# Machine-learning estimates (not simulated directly)

When a film of Nb6C5 on Si(001), with segregated B is calculated with ML-r2SCAN meta-GGA, the interface energy per unit area is 1.27 J/m2.